Machine-learning estimates for possibly hypothetical materials:

Formula; Method; Remark; Conduction-edge offset (barrier for electrons) [eV]
a-Sc0.8Al0.2O1.5/GaP; ML-r²SCAN with hybrid band edges; "a learned potential made the glass; this method failed a lab check"; 1.54
amorphous Hf0.5Zr0.5O1.71N0.19 on 4H-SiC; ML-r²SCAN with hybrid band edges; "a learned potential made the glass; this method failed a lab check"; 0.29
a-Sb0.7Si0.3O2.35/GaN; ML-r²SCAN with hybrid band edges; "a learned potential made the glass; this method failed a lab check"; 0.11
a-Al0.8Nd0.2O0.91N0.39/Ge; ML-r²SCAN with hybrid band edges; "a learned potential made the glass; this method failed a lab check; 4f levels left out"; 2.31
a-La0.6Si0.4O1.7/GaP; ML-r²SCAN with hybrid band edges; "a learned potential made the glass; this method failed a lab check"; 2.06
a-Bi0.7Ta0.3O1.8/InP; ML-r²SCAN with hybrid band edges; "a learned potential made the glass; this method failed a lab check"; 1.31
a-V2O5/SiGe; ML-r²SCAN with hybrid band edges; "a learned potential made the glass; this method failed a lab check"; 0.38
a-B0.7La0.3O1.29N0.14/GaN; ML-r²SCAN with hybrid band edges; "a learned potential made the glass; this method failed a lab check"; 3.07
a-Hf0.5Si0.5O1.71N0.19/ML MoS2; ML-r²SCAN with hybrid band edges; "a learned potential made the glass; this method failed a lab check"; 2.37
a-Lu0.8Ti0.2O1.6/ML WS2; ML-r²SCAN with hybrid band edges; "a learned potential made the glass; this method failed a lab check"; 2.50
a-Zr0.8La0.2O1.9/GaAs; ML-r²SCAN with hybrid band edges; "a learned potential made the glass; this method failed a lab check"; 1.66
a-Ca0.8Nd0.2O1.6/4H-SiC; ML-r²SCAN with hybrid band edges; "a learned potential made the glass; this method failed a lab check; 4f levels left out"; -0.31
a-Hf2P2O9/ML WSe2; ML-r²SCAN with hybrid band edges; "a learned potential made the glass; this method failed a lab check"; 1.80
a-Mg0.6Zr0.4O1.4/4H-SiC; ML-r²SCAN with hybrid band edges; "a learned potential made the glass; this method failed a lab check"; 0.46
a-Ge0.9Y0.1O1.95/Si; ML-r²SCAN with hybrid band edges; "a learned potential made the glass; this method failed a lab check"; 0.59
a-Ti0.8La0.2O1.16N0.5/GaN; ML-r²SCAN with hybrid band edges; "a learned potential made the glass; this method failed a lab check"; 0.32
a-Al0.5Hf0.5O0.39N0.91/SiGe; ML-r²SCAN with hybrid band edges; "a learned potential made the glass; this method failed a lab check"; 1.13
a-In0.9Y0.1O1.5/ML WS2; ML-r²SCAN with hybrid band edges; "a learned potential made the glass; this method failed a lab check"; -0.95
a-ScO0.91N0.39/Si; ML-r²SCAN with hybrid band edges; "a learned potential made the glass; this method failed a lab check"; 1.10
a-Si0.9Dy0.1O1.95/GaN; ML-r²SCAN with hybrid band edges; "a learned potential made the glass; this method failed a lab check; 4f levels left out"; 3.78
amorphous Si0.9Er0.1O0.43N1.01 on 4H-SiC; ML-r²SCAN with hybrid band edges; "a learned potential made the glass; this method failed a lab check; 4f levels left out"; 1.69
a-Al0.9Hf0.1O1.55/ML MoTe2; ML-r²SCAN with hybrid band edges; "a learned potential made the glass; this method failed a lab check"; 1.61
a-Al0.7Mg0.3O1.35/ML WS2; ML-r²SCAN with hybrid band edges; "a learned potential made the glass; this method failed a lab check"; 2.28
a-Ta0.8Er0.2O2.3/GaN; ML-r²SCAN with hybrid band edges; "a learned potential made the glass; this method failed a lab check; 4f levels left out"; 1.43